Machine-learning estimates for possibly hypothetical materials (not simulated directly).

ML-PBEsol with spin–orbit coupling run on YbPt₂ [P6₃/mmc] finished: resistivity ρ at 300 K = 41.2 μΩ-cm
ML-DFT-r2SCAN run on HoBi₂O₄Cl [P4/mmm] finished: hole effective mass = 1.07 mₑ
ML-r2SCAN+U run on Sn₂AlO₄ [Imma] finished: effective mass of electrons = 0.78 mₑ
ML-DFT-r2SCAN run on Mg₂Al₂Te₂S₃ [P3̄m1], neutral sulfur monovacancy, μ_S at the S-rich limit finished: defect formation energy = 3.37 eV
ML-DFT-r2SCAN run on V₅Si₃/AlGaSb₂ (110) stack finished: interfacial energy = 1.54 J/m2
ML-r2SCAN with hybrid band edges run on Si with an amorphous Ge₂Ta₂O₉ overlayer (remark: a learned potential made the glass; this method failed a lab check) finished: electron tunneling barrier = 0.93 eV
ML-r2SCAN+rVV10 run on non-crystalline Sb₄₉Te₄₀S₁₁ (remark: a learned potential made the glass) finished: formation energy relative to the pure elements = 0.00 eV per atom
ML-DFT-r2SCAN run on LiTiF₅ [C2/c] finished: high-frequency dielectric constant ε∞ (r2SCAN) = 2.32
ML-DFT-r2SCAN run on largely disordered Os₃Ca electrode on amorphous ZrO₂ (remark: a learned potential made the glass) finished: rigid work of separation = 3.86 J/m2
ML-DFT-r2SCAN run on Ba₂Mg₂Zn₂B₃As₄N₃ [P321], neutral arsenic monovacancy, μ_As at the As-rich limit finished: defect formation energy = 3.84 eV
ML-r2SCAN+rVV10 with HSE06 band edges run on Sb₂Te₃ monolayer in contact with AuIn₂ (111) (remark: this method failed a lab check) finished: electron Schottky barrier = -0.23 eV
ML-r2SCAN with HSE06's shift run on non-crystalline 47.8GeO₂·22.8MgO·20.7PbO·8.7La₂O₃ (remark: a learned potential made the glass; this method failed a lab check) finished: estimated Tauc optical gap = 4.15 eV
ML-DFT-r2SCAN run on non-crystalline Ge₂₃P₃₆Se₄₁ (remark: a learned potential made the glass) finished: static relative permittivity εr = 10.9
ML-r2SCAN with HSE06 band edges run on Re₃B/InAlAs₂ (001) stack (remark: this method failed a lab check) finished: electron Schottky barrier = 0.61 eV
ML-r2SCAN with HSE06's shift run on non-crystalline Ga₄Te₉₀Se₆ (remark: a learned potential made the glass; this method failed a lab check) finished: estimated Tauc optical gap = 0.51 eV
ML-DFT-r2SCAN run on La₂Au₅Zn₅ [Pmmm], neutral lanthanum monovacancy, μ_La at the La-rich limit finished: defect formation energy = 3.21 eV